| formula | theory | remark | static dielectric constant |
|---|---|---|---|
| amorphous 67.5SiO2·20.5La2O3·12HfO2 | ML-r2SCAN | a learned potential made the glass | 11.5 |
| amorphous 58.8ZrO2·34.2HfO2·7Al2O3 | ML-r2SCAN | a learned potential made the glass | 20.5 |
| amorphous Sb34Ge24Se42 | ML-r2SCAN | a learned potential made the glass | 26.0 |
| amorphous Zn57La43 oxide | ML-r2SCAN | a learned potential made the glass | 19.4 |
| amorphous Nb54Ta46 oxide | ML-r2SCAN | a learned potential made the glass | 21.7 |
| amorphous Hf0.54B0.23Al0.23O0.708N0.708 | ML-r2SCAN | a learned potential made the glass | 16.9 |
| amorphous 63.5SiO2·11.8P2O5·18.8ZrO2·5.9B2O3 | ML-r2SCAN | a learned potential made the glass | 5.31 |
| amorphous 67CaO·33HfO2 | ML-r2SCAN | a learned potential made the glass | 15.0 |
| amorphous Zr50Sb30S20 | ML-r2SCAN | a learned potential made the glass | 20.9 |
| amorphous La54Al31Ti9Cu6 oxide | ML-r2SCAN | a learned potential made the glass | 19.6 |
| amorphous In74B16Ge10 oxide | ML-r2SCAN | a learned potential made the glass | 14.0 |
| amorphous Ge24As12Se64 | ML-r2SCAN | a learned potential made the glass | 8.7 |
| amorphous Al0.63Hf0.14Si0.13La0.1O1.251N0.256 | ML-r2SCAN | a learned potential made the glass | 11.7 |
| amorphous Si66Ni34 oxynitride with 10% N | ML-r2SCAN | a learned potential made the glass | 5.99 |
| amorphous 55La2O3·45TiO2 | ML-r2SCAN | a learned potential made the glass | 24.6 |
| amorphous Al31La26Cr22Si21 oxide | ML-r2SCAN | a learned potential made the glass | 12.4 |
| amorphous 48.1Ga2O3·51.9GeO2 | ML-r2SCAN | a learned potential made the glass | 10.1 |
| amorphous Si57B40Li3 oxide | ML-r2SCAN | a learned potential made the glass | 3.76 |
| amorphous (Ga2O3)0.88(In2O3)0.12 | ML-r2SCAN | a learned potential made the glass | 11.8 |
| amorphous 46.4ZrO2·19Al2O3·34.5WO3 | ML-r2SCAN | a learned potential made the glass | 13.5 |
| amorphous Si0.54Y0.28Ge0.18O0.589N0.847 | ML-r2SCAN | a learned potential made the glass | 12.0 |
| amorphous Si0.59Hf0.3Mg0.11O1.544N0.231 | ML-r2SCAN | a learned potential made the glass | 8.7 |
| amorphous 61.3Ta2O5·16.1TiO2·14.5HfO2·8.1ZrO2 | ML-r2SCAN | a learned potential made the glass | 19.6 |
| amorphous Ge8Si14As6Se72 | ML-r2SCAN | a learned potential made the glass | 7.03 |
| amorphous 53.8Ga2O3·46.2CaO | ML-r2SCAN | a learned potential made the glass | 11.6 |
| amorphous Zn60Ti24Hf10Sn6 oxide | ML-r2SCAN | a learned potential made the glass | 18.0 |
| amorphous Co66Ge24Ca10 oxide | ML-r2SCAN | a learned potential made the glass | 11.6 |
| amorphous 65.8ZrO2·24.2Lu2O3·10.1Ta2O5 | ML-r2SCAN | a learned potential made the glass | 19.9 |
| amorphous Si0.75Al0.25O0.977N0.599 | ML-r2SCAN | a learned potential made the glass | 6.63 |
| amorphous As12Ge14Sb4Te70 | ML-r2SCAN | a learned potential made the glass | 28.8 |
| amorphous 44.7Ta2O5·37.4ZrO2·17.9Al2O3 | ML-r2SCAN | a learned potential made the glass | 16.8 |
| amorphous Nb61Y29Si10 oxide | ML-r2SCAN | a learned potential made the glass | 19.2 |